# Learned estimates of DFT results for known or invented materials

ML-r²SCAN with hybrid band edges run on amorphous Ho0.6Al0.4O1.5 on 4H-SiC (remark: a learned potential made the glass; this method failed a lab check; 4f levels left out) finished: ΔE_c (Ho0.6Al0.4O1.5 relative to 4H-SiC) = 0.5 eV
ML-r²SCAN with HSE06 band edges run on In2AsP(001) covered by Pd2B (remark: this method failed a lab check) finished: electron barrier height = 0.0 eV